Estimates, from a fitted model

For each compound: ML-estimated volume per atom [Å³ per atom]; ML-estimated Debye temperature [K]; ML-estimated highest Raman-active frequency [wavenumbers]
CsNi₁₃: 12.72, 363, 297
Na6Eu3Mn6Nb6O7: 15.80, 312, 444
Si₈H₄O₄Sn: 16.47, 358, 1945
N2Se3Br: 23.1, 151, 986
SbTe₂C₆I₇O₆: 28.5, 126, 1758
monoclinic LiGaH₈N₂ [Cc, No. 9]: 9.90, 342, 2846
BaSi₄(PO₄)₆: 12.06, 608, 1279
Cs₂LiInBr₆: 33.2, 142, 244
Zn₂MoP₃O₁₁: 12.21, 445, 1216
Ru₂O₆C₃Br₄: 19.51, 187, 1756
CrK₃Pt₃S₆: 23.2, 179, 411
PtO₅: 13.19, 264, 995
Ce₀.₉₄Sb₀.₀₆Al₂: 22.0, 336, 330
Ca₂Y₂Cd₂C₁₁O₁₇: 13.33, 365, 1614
triclinic TlCeAs₂S₆ [P1̄, No. 2]: 24.7, 198, 408
Ni8Bi8SeI: 21.3, 175, 246